# Predictions of a model fitted to DFT for possibly hypothetical materials (not calculations)

crystal  symmetry  method  imaginary part of the interband dielectric function at 0.5 eV
Zr3RuGa3Ge2  #189  ML-r2SCAN  45